# Estimates from a network trained on simulations for possibly hypothetical materials

According to ML-r²SCAN with HSE06 band edges, Ta2B on 4H-SiC(0001) (remark: this method failed a lab check) has an E<sub>c</sub> − E<sub>F</sub> at the interface of 1.05 eV.